In0.625Al0.375P/Si0.53125Ge0.46875 heterostructure on a (001) Si0.90625Sn0.09375 substrate | ML-HSE06 + SOC (remark: this method failed a lab check) | electron barrier from the first layer into the second -0.3 eV
In0.4375Ga0.5625Sb/AlAs0.25Sb0.75 heterostructure on a (001) Zn0.6875Cd0.3125Se substrate | ML-HSE06 + SOC (remark: this method failed a lab check) | electron barrier from the first layer into the second 0.1 eV
Si0.3125Ge0.6875/In0.1875Al0.625Ga0.1875As0.6875Sb0.3125 heterostructure on a (110) GaAs substrate | ML-HSE06 + SOC (remark: this method failed a lab check) | electron barrier from the first layer into the second 0.1 eV
CdS0.75Te0.25/AlAs0.8125Sb0.1875 heterostructure on a (001) GaAs substrate | ML-HSE06 + SOC (remark: this method failed a lab check) | electron barrier from the first layer into the second 0.8 eV
Al0.375Ga0.625N/Mg0.25Cd0.25Zn0.5O on AlN(0001) | ML-HSE06 + SOC (remark: this method failed a lab check) | electron barrier from the first layer into the second -1.1 eV
In0.625Al0.375As0.5625P0.4375/GaAs0.75Sb0.25 heterostructure on a (001) AlP substrate | ML-HSE06 + SOC (remark: this method failed a lab check) | electron barrier from the first layer into the second 0.1 eV
Si0.5Ge0.5/AlAs0.875Sb0.125 heterostructure on a (110) GaAs substrate | ML-HSE06 + SOC (remark: this method failed a lab check) | electron barrier from the first layer into the second 0.0 eV
Al0.375Ga0.625N/In0.3125Al0.4375Ga0.25N on GaN(10−10) | ML-HSE06 + SOC (remark: this method failed a lab check) | electron barrier from the first layer into the second -0.7 eV
InAs0.4375P0.5625/GaAs0.375Sb0.625 on InP(001) | ML-HSE06 + SOC (remark: this method failed a lab check) | electron barrier from the first layer into the second 0.4 eV
In0.0625Ga0.9375As0.875P0.125/In0.4375Al0.5625Sb on GaAs(110) | ML-HSE06 + SOC (remark: this method failed a lab check) | electron barrier from the first layer into the second -0.2 eV
AlAs0.25P0.75/In0.5Al0.5As heterostructure on a (001) In0.3125Al0.6875As0.9375P0.0625 substrate | ML-HSE06 + SOC (remark: this method failed a lab check) | electron barrier from the first layer into the second 0.3 eV
GaP/In0.1875Al0.25Ga0.5625As heterostructure on a (001) AlAs0.625Sb0.375 substrate | ML-HSE06 + SOC (remark: this method failed a lab check) | electron barrier from the first layer into the second 0.1 eV
In0.1875Ga0.8125As/CdS0.4375Se0.5625 on GaAs(110) | ML-HSE06 + SOC (remark: this method failed a lab check) | electron barrier from the first layer into the second -0.4 eV
Si/Si0.46875Ge0.53125 on Si0.75Ge0.25(110) | ML-HSE06 + SOC (remark: this method failed a lab check) | electron barrier from the first layer into the second 0.2 eV
In0.75Ga0.25As0.5Sb0.5/Al0.375Ga0.625Sb heterostructure on a (001) GaSb substrate | ML-HSE06 + SOC (remark: this method failed a lab check) | electron barrier from the first layer into the second 0.9 eV
Al0.625Ga0.375P/In0.3125Al0.6875As0.0625P0.9375 heterostructure on a (110) GaAs substrate | ML-HSE06 + SOC (remark: this method failed a lab check) | electron barrier from the first layer into the second 0.1 eV